Ca3La2Ru2 intermetallic (space group C2/m, no. 12) was studied in ML-r2SCAN meta-GGA, where its free-carrier plasma frequency equals 2.2 eV.

BaPd2Au3 intermetallic (space group P6/mmm, no. 191) was studied in ML-r2SCAN meta-GGA, where its free-carrier plasma frequency equals 4.5 eV.

Within ML-r2SCAN meta-GGA, Ba2Ca5YAl8Sn4Pt4 (space group R-3m, no. 166) is found to have a free-carrier plasma frequency of 2.6 eV.

SrRh2Ga2 intermetallic (space group I4/mmm, no. 139) was studied in ML-r2SCAN meta-GGA, where its free-carrier plasma frequency equals 2.9 eV.

Within ML-r2SCAN, from the Fermi surface, ZrMn intermetallic (space group Pm-3m, no. 221) is found to have an average Drude plasma frequency of 5.2 eV.

V2GaIr intermetallic (space group P4/mmm, no. 123) was studied in ML-r2SCAN meta-GGA, where its free-carrier plasma frequency equals 4.4 eV.

Ca2Cu3ZnAl4 intermetallic (space group P-4m2, no. 115) was studied in ML-r2SCAN meta-GGA, where its free-carrier plasma frequency equals 6.0 eV.

Within ML-r2SCAN meta-GGA, Ta3MoCu2In3 intermetallic (space group P-62m, no. 189) is found to have a free-carrier plasma frequency of 2.5 eV.

Within ML-r2SCAN meta-GGA, Ta3ZrPd12 (space group P4/mmm) is found to have a free-carrier plasma frequency of 3.1 eV.

Nb2Mg3 intermetallic (space group P4/m, no. 83) was studied in ML-r2SCAN, from the Fermi surface, where its average Drude plasma frequency equals 3.3 eV.

Within ML-r2SCAN meta-GGA, ordered YMg0.25Zn0.75 (space group Pmmm, no. 47) is found to have a free-carrier plasma frequency of 3.4 eV.

CaTi5 intermetallic (space group F-43m, no. 216) was studied in ML-r2SCAN meta-GGA, where its free-carrier plasma frequency equals 1.8 eV.